# A fitted model's guesses for known or invented materials (not first-principles results)

* lithium lanthanum tin selenide Li₂LaSnSe₄ (P1): ML-r2SCAN shifted to the HSE06 gap birefringence at a wavelength of 589 nm 0.4
* MnV3ZnSb2P12 (P-3m1): ML-r²SCAN minimum unscreened ħω_p over polarizations 1.2 eV
* P3121 GeO2(10-10) on R-3c Al6Ge5(10-11): ML-r2SCAN+rVV10 shortest nearest-neighbour distance across the interface 1.8 Å
* CaPdPtIn (R-3m): ML-r²SCAN interband contribution to ε_2 at 0.75 eV 43
* R-3m Ti5Al2C3(0001) on P63/mmc Cd(10-10): ML-r2SCAN+rVV10 Φ(Ti₅Al₂C₃) − Φ(Cd) 0.7 eV
* LiCo2Nb3O10 (P21/m): ML-r2SCAN+U average elastic wave velocity v_m 3.7 km s⁻¹
* Ba₃Ca₂As₆Pt₃ (Cmcm): ML-r2SCAN+rVV10 K/μ 2.1
* amorphous S47As47Te6 oxide: ML-r2SCAN with HSE06's shift (remark: a learned potential made the glass; this method failed a lab check) RI at 633 nm 1.73
* intermetallic Sc₂Ir₅Al (Pbam): ML-r²SCAN average imaginary part of the interband relative permittivity (800–2500 nm) 47
* NaZnN (F-43m): ML-r²SCAN highest piezoelectric harvester figure of merit 1.5 GPa
* indium bismuth telluride InBi₂Te₄ (I4̄2d): ML-r2SCAN+rVV10 spectral extent of optical hyperbolicity 0.00 eV
* Ba₂Ag(PI₄)₂ (C2/m), (312̄)-oriented surface: ML-r²SCAN azimuthally averaged tensile surface stress 0.2 N/m
* zircon-type TmAsO₄: ML-r²SCAN highest phonon frequency ω_max 950 cm^-1
* copper oxide Cu₃O (Pm3̄m): ML-r²SCAN vibrational Helmholtz energy A_vib at 100 K 37 meV/atom
* intermetallic Gd₃Zr₄Pd₂ (I4/mmm): ML-r²SCAN density of states at the Fermi level 0.9 per eV per atom
* intermetallic Y₃RuCu₂ (Cmce): ML-r²SCAN dip reflectance 41 %
* C₅H₅ICuN₃O₂ (P2₁/c): ML-r2SCAN+rVV10 elastic constant C13 13 GPa
* Cs₂SbTeH₃₄C₂₄ (P1): ML-r2SCAN+rVV10 shifted to the HSE06 gap long-wavelength birefringence 0.12
* hafnium arsenide Hf₅As₄ (I4/m): ML-r²SCAN cell volume per atom 21 A^3/atom
* Rb10SrSn12 (I-43m), at 300 K: ML-r²SCAN lattice thermal conductivity κ_L 0.4 W/(m K)
* sodium nickel silver fluoride Na₄Ni₃AgF₄ (C2/m): ML-r²SCAN cohesive energy E_c including the spin-orbit interaction 3.6 eV atom⁻¹
* Ba₃Ca₂Sc₄Ni₂Pd (Cmcm): ML-r²SCAN total solar absorptance of an opaque surface 44 %
* CsTlPF₅ (Cmcm): ML-r²SCAN effective hole mass along the crystallographic c axis 2.2 mₑ
* Ba₂Ca₂SiAsO (I4mm): ML-r2SCAN+rVV10 elastic constant C12 35 GPa